Estimates from a network trained on simulations for possibly hypothetical materials

Q: What does ML-HSE06+D3 give for a neutral Se vacancy in WMoSe4 (space group Pm) (Se-rich)?
A: The formation enthalpy is 3.0 eV.

Q: What does ML-r2SCAN+U give for a neutral vacancy on the sulfur sublattice in Ni3Sb4S6F6 (space group I-43m, cubic) (sulfur chemical potential at its upper limit)?
A: The formation enthalpy is 1.6 eV.